{"compound": "a-Si-Al-O-N (cation ratio Si:Al = 89:11, N/(N+O) = 0.22)", "method": "ML-r2SCAN", "remark": "a learned potential made the glass", "formation energy per atom (ΔE_f) [eV/atom]": -2.4}
{"compound": "amorphous Si96Mg4 oxide", "method": "ML-r2SCAN", "remark": "a learned potential made the glass", "formation energy per atom (ΔE_f) [eV/atom]": -2.9}
{"compound": "a-YSiAlLaOx (Y:Si:Al:La = 39:30:21:10)", "method": "ML-r2SCAN", "remark": "a learned potential made the glass", "formation energy per atom (ΔE_f) [eV/atom]": -3.4}
{"compound": "a-Si–Sb–Te–S (7 at.% Si, 19 at.% Sb, 37 at.% Te and 37 at.% S)", "method": "ML-r2SCAN+D3", "remark": "a learned potential made the glass", "formation energy per atom (ΔE_f) [eV/atom]": -0.2}
{"compound": "amorphous As33S67", "method": "ML-r2SCAN+D3", "remark": "a learned potential made the glass", "formation energy per atom (ΔE_f) [eV/atom]": 0.0}
{"compound": "a-SiTaTiOx (Si:Ta:Ti = 71:21:8)", "method": "ML-r2SCAN", "remark": "a learned potential made the glass", "formation energy per atom (ΔE_f) [eV/atom]": -2.9}
{"compound": "a-Si-La-Y-O-N (cation ratio Si:La:Y = 50:40:10, N/(N+O) = 0.2)", "method": "ML-r2SCAN", "remark": "a learned potential made the glass", "formation energy per atom (ΔE_f) [eV/atom]": -3.0}
{"compound": "a-Si-La-Y-O-N (cation ratio Si:La:Y = 48:35:17, N/(N+O) = 0.36)", "method": "ML-r2SCAN", "remark": "a learned potential made the glass", "formation energy per atom (ΔE_f) [eV/atom]": -2.7}